Crystal  Space group  Case  Theory  Remark  Result
SiSb4Se8  F-43m  Se vacancy, in the growth that favours it most  ML-r2SCAN+rVV10 with HSE06 band edges  further charges may be stable  formation energy ΔE_f with the Fermi level at the center of the bandgap 1.01 eV
Mg3V2O8  R-3m  interstitial H, in the growth that favours it most  ML-r2SCAN with HSE06 band edges  further charges may be stable  formation energy ΔE_f with the Fermi level at the center of the bandgap 0.32 eV
YAl7N8  Cm  Be(Al) defect  an ML model of the study of a defect (r2SCAN, against HSE06's band edges)  further charges may be stable  E_f(defect) at E_F = (E_V + E_C)/2 for the most favorable chemical potentials 1.07 eV
cubic zirconium tungstate  P213  N(O) defect  an ML model of the study of a defect (r2SCAN, against HSE06's band edges)  further charges may be stable  E_f(defect) at E_F = (E_V + E_C)/2 for the most favorable chemical potentials 3.09 eV
TbPtSb  F-43m  interstitial H, in the growth that favours it most  ML-r2SCAN with HSE06 band edges  further charges may be stable  formation energy ΔE_f with the Fermi level at the center of the bandgap 1.60 eV
SrBeCu2Ag2Ge2S8  P-1  Al(Ge) defect, optimal growth conditions for forming the defect  ML-r2SCAN with HSE06 band edges  further charges may be stable  formation energy ΔE_f with the Fermi level at the center of the bandgap 0.05 eV
Li2Mg5N4  I-42m  Vac(Li) defect, optimal growth conditions for forming the defect  ML-r2SCAN with HSE06 band edges  further charges may be stable  formation energy ΔE_f with the Fermi level at the center of the bandgap 1.16 eV
Sr7Ca6N2O10  C2/m  Rb(Sr) defect, optimal growth conditions for forming the defect  ML-r2SCAN+rVV10 with HSE06 band edges  further charges may be stable  formation energy ΔE_f with the Fermi level at the center of the bandgap 0.59 eV
LiAlTe2  I-42d  Bi on Te's site  an ML model of the study of a defect (r2SCAN+rVV10, against HSE06's band edges)  further charges may be stable  E_f(defect) at E_F = (E_V + E_C)/2 for the most favorable chemical potentials 1.32 eV
Cu3Bi2Te3PS3  P21/c  O on Te's site, in the growth that favours it most  ML-r2SCAN with HSE06 band edges  further charges may be stable  formation energy ΔE_f with the Fermi level at the center of the bandgap 1.55 eV
Sc2SnS4  Pnma  S on Sc's site, in the growth that favours it most  ML-r2SCAN+rVV10 with HSE06 band edges  further charges may be stable  formation energy ΔE_f with the Fermi level at the center of the bandgap 1.63 eV
tristrontium tungstate  R-3  Cl(O) defect, optimal growth conditions for forming the defect  ML-r2SCAN with HSE06 band edges  further charges may be stable  formation energy ΔE_f with the Fermi level at the center of the bandgap 0.22 eV
GaAlSbAs  R3m  interstitial H  an ML model of the study of a defect (r2SCAN, against HSE06's band edges)  further charges may be stable  E_f(defect) at E_F = (E_V + E_C)/2 for the most favorable chemical potentials 1.69 eV
Y3SbO7  C2221  Fe(Y) defect  an ML model of the study of a defect (r2SCAN, against HSE06's band edges)  further charges may be stable  E_f(defect) at E_F = (E_V + E_C)/2 for the most favorable chemical potentials 1.04 eV
chromium(III) fluoride  R-3c  F(i) defect, optimal growth conditions for forming the defect  ML-r2SCAN with HSE06 band edges  further charges may be stable  formation energy ΔE_f with the Fermi level at the center of the bandgap 2.26 eV
HfSi3S8  P21  Hf(Si) defect, optimal growth conditions for forming the defect  ML-r2SCAN with HSE06 band edges  further charges may be stable  formation energy ΔE_f with the Fermi level at the center of the bandgap 0.79 eV